Predictions of a model fitted to DFT for materials that may not exist

[ML-r²SCAN+rVV10 with HSE06 band edges] P42/mnm FeF2(110) on R-3m NaLuSe2(10-11): valence-band offset (film minus the substrate) = -0.45 eV